A fitted model's guesses for known or invented materials.

Cr(110)/Pb-terminated tetragonal perovskite-type PbTiO3(100) interface / ML-r2SCAN+rVV10 with HSE06 band edges / electron barrier: 0.6 eV
Cu(001)/scheelite-type BaWO4(101) interface / ML-r2SCAN+rVV10 with HSE06 band edges / electron barrier: 2.4 eV
Cu3Au(111)/pseudobrookite-type Ta3N5(110) interface / ML-r2SCAN+rVV10 with HSE06 band edges / electron barrier: 0.4 eV
K(110)/ZrO2(001) (tetragonal zirconia type) interface / ML-r2SCAN+rVV10 with HSE06 band edges / electron barrier: 0.5 eV
Ru(0001)/scheelite-type LiYF4(112) interface / ML-r2SCAN+rVV10 with HSE06 band edges / electron barrier: 4.2 eV
Ru(0001)/pseudobrookite-type Ta3N5(110) interface / ML-r2SCAN+rVV10 with HSE06 band edges / electron barrier: 0.6 eV
Sn(100)/orthorhombic perovskite-type SrSnO3(001) interface / ML-r2SCAN+rVV10 with HSE06 band edges / electron barrier: 0.2 eV
TiAl(101)/fluorite-type BaF2(111) interface / ML-r2SCAN+rVV10 with HSE06 band edges / electron barrier: 2.2 eV
Pd(001) on SrSnO3(001) (orthorhombic perovskite structure) / ML-r2SCAN+rVV10 with HSE06 band edges / electron barrier: 0.8 eV
Co(0001)/orthorhombic perovskite-type SrSnO3(001) interface / ML-r2SCAN+rVV10 with HSE06 band edges / electron barrier: 0.2 eV
Ir(001) on GaPO4(01−12) (berlinite structure) / ML-r2SCAN+rVV10 with HSE06 band edges / electron barrier: 2.8 eV
Be(0001)/Sr-terminated orthorhombic perovskite-type SrZrO3(010) interface / ML-r2SCAN+rVV10 with HSE06 band edges / electron barrier: 2.1 eV
Bi(0001)/Ca-terminated orthorhombic perovskite-type CaTiO3(010) interface / ML-r2SCAN+rVV10 with HSE06 band edges / electron barrier: 2.0 eV
Pb(001) on BaF2(110) (fluorite structure) / ML-r2SCAN+rVV10 with HSE06 band edges / electron barrier: 4.0 eV
CuAu(101)/BaO-terminated cubic perovskite-type BaTiO3(001) interface / ML-r2SCAN+rVV10 with HSE06 band edges / electron barrier: 2.4 eV
CuZn(110)/sinoite-type Si2N2O(010) interface / ML-r2SCAN+rVV10 with HSE06 band edges / electron barrier: 4.2 eV